Neural-network predictions for known or invented materials (not first-principles results)

Crystal & Symmetry & System & Method & Formation enthalpy [eV] \\
\hline
ZnNi2P2 & I4/mmm & neutral Ni vacancy, Ni-rich & ML-r²SCAN & 0.7 \\
KHf$_2$N$_3$ & Cmcm, no. 63 & neutral nitrogen-site vacancy (VN), N-rich chemical potentials & ML-r²SCAN & 3.5 \\
Mn$_3$Ir$_7$ & C2/m, no. 12 & neutral manganese-site vacancy (VMn), Mn-rich chemical potentials & ML-r²SCAN & 2.7 \\
CrRu$_7$ & P$\bar{6}$m2, no. 187 & neutral ruthenium-site vacancy (VRu), Ru-rich chemical potentials & ML-r²SCAN & 2.7 \\
As$_3$In$_5$O$_{12}$ & C2/m, no. 12 & neutral oxygen-site vacancy (VO), O-rich chemical potentials & ML-r²SCAN & 3.3 \\
SrPbTi2O6 & Amm2 & neutral O vacancy, O-rich & ML-r²SCAN & 5.3 \\
Zr2AlC & P63/mmc & neutral Al vacancy, Al-rich & ML-GGA-PBEsol & 2.6 \\
HfZr$_2$Pt$_4$Sb$_4$ & I$\bar{4}$2m, no. 121 & neutral hafnium-site vacancy (VHf), Hf-rich chemical potentials & ML-r²SCAN & 5.0 \\
Cs$_9$Na$_3$As$_2$I$_6$ & P4, no. 75 & neutral iodine-site vacancy (VI), I-rich chemical potentials & ML-r2SCAN+rVV10 & 3.8 \\
Sc$_3$Zr$_2$In & Pmc2$_1$, no. 26 & neutral zirconium-site vacancy (VZr), Zr-rich chemical potentials & ML-r²SCAN & 2.0 \\
Fe$_2$WB$_2$ & P4/mbm, no. 127 & neutral boron-site vacancy (VB), B-rich chemical potentials & ML-r²SCAN & 1.3 \\
Cu6Sn5 & C2/c & neutral Cu vacancy, Cu-rich & ML-r²SCAN & 0.3 \\
RhGaB & Pmma, no. 51 & neutral boron-site vacancy (VB), B-rich chemical potentials & ML-r²SCAN & -0.3 \\
Bi$_3$Te$_2$Se & C2/m, no. 12 & neutral selenium-site vacancy (VSe), Se-rich chemical potentials & ML-r²SCAN & 1.8 \\
SrMg$_{14}$NiO$_{16}$ & P4/mmm, no. 123 & neutral oxygen-site vacancy (VO), O-rich chemical potentials & ML-r2SCAN+U & 6.2 \\
NaPb$_4$LaSe$_6$ & I4$_1$/amd, no. 141 & neutral selenium-site vacancy (VSe), Se-rich chemical potentials & ML-r2SCAN+rVV10 & 2.9 \\
Zr$_4$ZnHg$_3$ & I4/mmm, no. 139 & neutral mercury-site vacancy (VHg), Hg-rich chemical potentials & ML-r²SCAN & 1.9 \\
Pb$_2$SrTeSe$_2$ & P3m1, no. 156 & neutral selenium-site vacancy (VSe), Se-rich chemical potentials & ML-r2SCAN+rVV10 & 3.3 \\
calcium metavanadate & Pbcn, no. 60 & neutral calcium-site vacancy ($\mathrm{v_{Ca}}$), Ca-rich chemical potentials & ML-r²SCAN & 10.9 \\
LaMnZr$_2$N$_4$ & Cmcm, no. 63 & neutral nitrogen-site vacancy (VN), N-rich chemical potentials & ML-r²SCAN & 2.6 \\
Sr2Pb(OH)8 & P21/c & neutral Pb vacancy, Pb-rich & ML-r²SCAN & 6.3 \\
ZnIn$_2$GeN$_4$ & I$\bar{4}$2m, no. 121 & neutral nitrogen-site vacancy (VN), N-rich chemical potentials & ML-r²SCAN & 1.2 \\
Na$_2$Sc$_6$S$_9$ & P$\bar{3}$1m, no. 162 & neutral sodium-site vacancy (VNa), Na-rich chemical potentials & ML-r²SCAN & 1.3 \\
Ti$_6$NiRh$_5$ & Immm, no. 71 & neutral titanium-site vacancy (VTi), Ti-rich chemical potentials & ML-r²SCAN & 1.4 \\